Machine-learning estimates, not calculations

Compound, Symmetry, Case, Functional, Migration barrier [eV]
HfO2, Pca21, "Co migration by the interstitial mechanism, polar orthorhombic, charge +2", estimated r2SCAN, 2.63
tetragonal strontium titanium trioxide, I4/mcm, "selenium–vacancy pair moving on the oxygen sublattice, q=+2", ML-predicted r2SCAN, 1.2